Estimated by a model fitted to DFT

crystal  space group  case  method  remark  result
diamond cubic Si  -  complex formed by substitutional tin and vanadium in an interstitial position  estimated HSE06 hybrid DFT  shallow levels aren't counted  transition level below conduction band (+1/0) 0.12 eV
rutile SnO2  -  complex of Ca substituting for Sn and Mg replacing a Sn atom  estimated HSE06  shallow levels aren't counted  transition level below conduction band (-1/-2) 1.19 eV
HfZrO4  Pc  nearest-neighbor pair of Si in place of one Zr atom and Sc in place of one Zr atom, an ordered alloy  ML-estimated HSE06  shallow levels aren't counted  distance of the -1/-2 level below the conduction band 0.43 eV
wurtzite BeO  -  Sr replacing a Be atom next to a Cl atom at an interstitial site  ML-HSE06  shallow levels aren't counted  depth of the -1/-3 level below the CBM 0.74 eV